To the reader: each result here is what a machine-learned model estimates the named functional would give, not a calculation or measurement. Some random noise has been added.

The surrogate r2SCAN+rVV10 data give the relaxed work of separation for Zn(0001) bonded to scheelite-type SrMoO4(001) with Mg impurities at 5.7e14 cm⁻² in between (remark: this method failed a lab check: a work of adhesion's change between two substrates) as 1.2 J/m2.
Checked the surrogate r2SCAN relaxed work of separation for the Ni(001)/SrO-ended cubic perovskite-type SrTiO3(001) boundary decorated with an amount of Ti equivalent to 0.15 ML (remark: not checked against measurements) and got about 1.3 J/m2.
When a layer of CuZn(110) on a substrate of TaSi2(11-21) (C40 structure) with 9.6 atoms/nm² of H sandwiched between them (remark: not checked against measurements) is treated with surrogate r2SCAN, the separation energy per unit area (after relaxation, impurity kept on the side that minimizes the energy) is 1.25 J/m².
The surrogate r2SCAN value of the work of separation for Co(0001) deposited over N impurities at 9.0e14 cm⁻² on N-ended δ-MoN-type MoN(11-20) (remark: not checked against measurements) is about 0.9 J/m2.
The relaxed work of adhesion obtained with surrogate r2SCAN for an interface holding 4.1 atoms of B per square nanometre between Ag(001) and rutile-type IrO2(101) (remark: not checked against measurements) is 0.72 J/m².
For the interface between Au(111) and C40-type TaSi2(11-21) containing N at a dose of 6.1e14 cm^-2 (remark: this method has passed no lab check, and failed one on pairs that react), the surrogate r2SCAN+rVV10 relaxed film-substrate work of separation is about 1.9 J/m2.
Density functional theory with surrogate r2SCAN puts the separation energy per unit area (after relaxation, impurity kept on the side that minimizes the energy) for Pd(111) deposited over F at a coverage of 0.57 ML on Pt-ended PtCoO2(0001) (delafossite structure) (remark: not checked against measurements) at about 1.5 J/m2.
Modelling a layer of Au(111) on a substrate of fluorite-type CeO2(110) with 4.8e14 atoms/cm² of Cr sandwiched between them (remark: this method failed a lab check: a work of adhesion's change between two substrates) with surrogate r2SCAN+rVV10, one finds that the relaxed film-substrate work of separation is 2.18 J/m2.
System: the Au(111)/zircon-type YVO4(100) boundary decorated with F at a dose of 6.7e14 cm^-2 (remark: not checked against measurements); functional: surrogate r2SCAN; relaxed film-substrate work of separation: about 0.86 J/m2.
